Estimates for ideal, clean interfaces

ML-r²SCAN+rVV10 predicts that a film of Pnma Sr₂Si(001) on Pnma TlAgTe(100) has a work of separation of 1.38 J/m².
ML-r²SCAN+rVV10 predicts that a film of Fm-3m CdF₂(111) on P-3m1 Tm₂O₂S(0001) has a work of separation of 1.62 J/m².
ML-r²SCAN+rVV10 gives a film of P6/mmm TiB₂(10-12) on P6₃/mmc Zn(0001) a work of separation of 2.61 J/m².
ML-r²SCAN+rVV10 predicts that a film of P4₂/mnm CrO₂(100) on P-3m1 CaCd₂Sb₂(10-11) (remark: this method failed a lab check: work of separation) has a work of separation of 1.16 J/m².